Approximate values: calculated results with some random noise added.

Modelling V_Rh-mediated Zr_Rh diffusion in fcc metallic rhodium (No. 225) with approximate r2SCAN, one finds that the vacancy formation energy (E_vf) is 1.4 eV.
The approximate r2SCAN+rVV10 with HSE06 band edges value of the electron barrier from MgPSe3 into phosphorene for a bilayer with phosphorene on top of MgPSe3 is about -0.13 eV.
Within approximate r2SCAN with HSE06 band edges, the φ_Bp for LaRu2 on a GaN (10-10) substrate (remark: this method failed its lab check) comes to about 1.4 eV.
The predicted binding energy E_b for neutral defects (positive means attraction) for the sulfur-vacancy pair (S_P–V_P) in zinc-blende gallium(III) phosphide (remark: the host may rearrange around S_P–v_P(0); S_P–v_P can rearrange into a lower defect; v_P can rearrange into a lower defect), using approximate HSE06, is 1.72 eV.
Modelling interstitial bromine diffusion in zircon-type hafnium orthosilicate (No. 141, q = +1) with approximate r2SCAN, one finds that the migration energy along [0 0 1] is 0.2 eV.
As for the Cu Σ11(332) grain boundary with O at interstitial site 1 and S substituted at the tight site, the ΔE_seg per defect with approximate r2SCAN (Ansatz, on a learned potential's structure, mesh ang: 32) comes out at about -0.8 eV.
[approximate r2SCAN (VASP, relaxed, k points: 4)] The segregation energy relative to the bulk for a-Ti0.50Si0.50/Si (contact sample 14, dopant: As_Si, plane 2, site 1, NN: 4 Si) is about -0.7 eV.
This section concerns the InAs/GaSb(001) interface, whose hole barrier from InAs into GaSb in approximate r2SCAN is about -0.57 eV.
The approximate HSE06 prediction for the binding energy E_b for (Ba_Hf-Y_Hf)^3- formed from Ba_Hf^2- + Y_Hf^- (positive means attraction) of the barium-yttrium pair (Ba_Hf–Y_Hf) in monoclinic hafnium dioxide (No. 14) is about -0.14 eV.
The predicted bulk-to-interface segregation energy ΔE_seg (In0.5Al0.5P bulk reference) for interfacial P-site Te in the In0.5Al0.5P/In0.5Ga0.5P(001) heterostructure (2D concentration of 1.55×10¹⁴ atoms per cm²), using approximate HSE06, is about -0.1 eV.
According to approximate HSE06, the migration energy along [0 1 0] for Ge migration by the interstitial mechanism in Al2O3 (C2/m, θ-phase, charge +4) (remark: In r2SCAN a form with the displaced host atom further from the guest, or the host further rearranged, lies up to 0.2 eV below the lowest compact form) equals 1.67 eV.
The approximate r2SCAN number for the (5+/4+) defect level above the top of the valence band of Mg on Zn's site next to N on O's site in InGaZnO4 (P2/m, an ordered alloy) (remark: Mg_Zn–N_O(+5) has rearranged away from the named sites; Mg_Zn–N_O(+5) may not be converged; Mg_Zn–N_O(+4) has rearranged away from the named sites; Mg_Zn–N_O(+4) may not be converged) is about -0.7 eV.
Checked the approximate HSE06 binding energy E_b for neutral defects (positive means attraction) for the sulfur-carbon pair (S_C–C_i) in diamond (carbon) (remark: the host may rearrange around S_C–C_i(0)) and got about 5.59 eV.
Entry for the Si0.1875Ge0.8125/Ge heterojunction (substrate: Si0.75Ge0.25(110)): approximate HSE06+SOC hole barrier from Si0.1875Ge0.8125 into Ge = 0.07 eV.
The short answer is that the approximate r2SCAN (VASP, relaxed) ΔΦ_Bn for a substitutional antimony impurity at the a-Ti0.33(Si,Ge)0.67-on-Si0.5Ge0.5 contact (sample 3, atomic plane 3, Si site 1, first shell of 1 Ge and 3 Si) is -0.7 eV.
Within approximate r2SCAN, the band line-up shift (Si0.75Ge0.25 minus Si) for O as an interstitial at the interface of Si0.75Ge0.25 on Si(001) (0.84×10¹⁴ per cm²) (remark: the alloy is an ordered stand-in; a nearly equal site gives another shift) comes to 0.02 eV.
In the case of Te in place of Ge or Si at the interface of Ge on Si(110) (1.59×10¹⁴ per cm²), the partition energy ΔE_part (in Ge relative to in Si) from approximate HSE06 is -0.27 eV.
